Machine-learning estimates (not calculations).

Within ML-DFT (r2SCAN), Be2C7Ti6 [R-3m] is found to have a plasma frequency of 3.6 eV. Within ML-DFT (r2SCAN), Ge3Ir4Pt14Si21Ti7 [P21] is found to have a bulk modulus of 184 GPa.